BaFe2(CO4)2 (#1) by ML-r2SCAN+U => site magnetic moment (max.) 3.88 Bohr magnetons
Hf2NiCu3Ga2 (#156) by ML-r²SCAN => Debye sound velocity v_D 3.01 km/s
Zr3PdP (#74) by ML-r²SCAN => minimum reflectance of the dip 42.2 %
Mn(TeO4)F (#2) by ML-r2SCAN+U => splitting between the top valence band and the next same-spin band 0.214 eV